Estimates only: a machine-learned model predicted what each named method would give, and no value below is a calculation or measurement. Some random noise has been added.

We consider the CuAu(101)/Ni2Si(210) (Co2Si structure) boundary decorated with C at an areal density of 6.4 nm^-2 (remark: not checked against measurements), for which the estimated r2SCAN relaxed work of separation (impurity left on the energetically preferred surface) is 1.9 J/m².
At the estimated r2SCAN+rVV10 level, the separation energy per unit area (after relaxation, impurity kept on the side that minimizes the energy) for the In(101)/MoSi-ended A15-type Mo3Si(001) boundary decorated with B at 9.3 atoms per nm² (remark: this method has passed no lab check, and failed one on pairs that react) is about 1.7 J/m2.
The estimated r2SCAN functional places the relaxed work of separation (cost per unit area of detaching the film, with the impurity on the more favourable face) for an overlayer of Al(001) on C49-type TiSi2(001) with 9.5 atoms of Zr per square nanometre at the buried interface (remark: not checked against measurements) at 3.23 J/m2.
At the estimated r2SCAN+rVV10 level, the relaxed separation work (lower of the values for leaving the impurity on the film or on the substrate) for the In(101)-on-anti-CdI2-type Ta2C(0001) interface carrying 8.0e14 P atoms per square centimetre (remark: this method has passed no lab check, and failed one on pairs that react) is 1.3 J/m².
We consider the Bi(0001)/monoclinic tungsten trioxide-type WO3(001) junction incorporating 2.8 atoms/nm² of Cr (remark: not checked against measurements), for which the estimated r2SCAN work of adhesion (energy per area to part the interface into relaxed surfaces, leaving the impurity where the energy is lower) is 0.4 J/m².
If estimated r2SCAN+rVV10 is used for Tl(0001) on MoSi2(001) (molybdenum disilicide structure) with an amount of Ti equivalent to 1.22 ML between them (remark: this method has passed no lab check, and failed one on pairs that react), the resulting interfacial work of separation is 2.29 J/m².
The entry for CaF2(111) (fluorite structure) coated with Ru(0001), with Cl at 3/4 monolayer coverage at the boundary (remark: this method failed a lab check: a work of adhesion's change between two substrates) records the estimated r2SCAN+rVV10 interfacial work of separation (both surfaces relaxed, impurity retained by the one that binds it more strongly) as 0.5 J/m2.
Result for Co(0001) bonded to ZrO2(-111) (baddeleyite structure) with 13.5 atoms of F per square nanometre in between (remark: this method failed a lab check: a work of adhesion's change between two substrates), estimated r2SCAN+rVV10 level, relaxed adhesion energy (work per area to split the interface, minimized over which surface keeps the impurity): about 1.0 J/m2.
The estimated r2SCAN result for the relaxed work of separation (cost per unit area of detaching the film, with the impurity on the more favourable face) of the Hf(0001)/Fe2P-type Pd2Si(11-21) stack with 1.1e15 atoms/cm² of F between the layers (remark: not checked against measurements) is 0.0 J/m2.
The estimated r2SCAN functional places the relaxed work of adhesion for an interface holding 12.8 atoms/nm² of Cl between Pd(001) and tugarinovite-type MoO2(100) (remark: not checked against measurements) at about 1.6 J/m2.
Evaluating the work of separation (relaxed separated slabs minus the joined interface, per unit area, with the impurity on its preferred side) for Sn(100) on β-silicon nitride-type Si3N4(0001) with S at 1.00 monolayer coverage between them (remark: not checked against measurements) with estimated r2SCAN gives 0.7 J/m2.
For reference, the estimated r2SCAN work of adhesion (energy per area to part the interface into relaxed surfaces, leaving the impurity where the energy is lower) for TaSi2(0001) (C40 structure) coated with Al3Sc(111), with B at a coverage of 0.17 ML at the boundary (remark: not checked against measurements) is about 2.8 J/m2.
Q: What is the estimated r2SCAN+rVV10 relaxed separation work for an overlayer of Al(001) on MoSi2(001) (molybdenum disilicide structure) with 1.00 ML of P at the buried interface (remark: this method has passed no lab check, and failed one on pairs that react)? A: about 1.6 J/m².
Method: estimated r2SCAN; property: relaxed separation work (lower of the values for leaving the impurity on the film or on the substrate); structure: β-silicon nitride-type Si3N4(0001) coated with Ni(111), with 8.0 atoms of O per square nanometre at the boundary (remark: not checked against measurements); value: about 1.9 J/m2.
For the work of separation (relaxed, with the impurity staying on whichever surface gives the lower energy) of a layer of NiAl(110) on a substrate of Y-ended aluminium diboride-type YB2(11-21) with O at 5.6 atoms per nm² sandwiched between them (remark: not checked against measurements), estimated r2SCAN yields about 0.35 J/m2.
In estimated r2SCAN+rVV10, the work of separation (relaxed separated slabs minus the joined interface, per unit area, with the impurity on its preferred side) associated with Sn(100)/SiO2(111) (α-cristobalite structure) with O at a dose of 7.6e14 cm^-2 between film and substrate (remark: this method failed a lab check: a work of adhesion's change between two substrates) is 0.89 J/m².
The entry for Na(110)/B-ended ZrB2(0001) (aluminium diboride structure) with B at a dose of 3.8e14 cm^-2 between film and substrate (remark: this method has passed no lab check, and failed one on pairs that react) records the estimated r2SCAN+rVV10 work of separation (relaxed separated slabs minus the joined interface, per unit area, with the impurity on its preferred side) as 1.6 J/m².
For the interface between Pb(111) and Hf-ended aluminium diboride-type HfB2(0001) containing C at 1.43 monolayer coverage (remark: this method has passed no lab check, and failed one on pairs that react), estimated r2SCAN+rVV10 gives the relaxed separation work as 1.0 J/m².
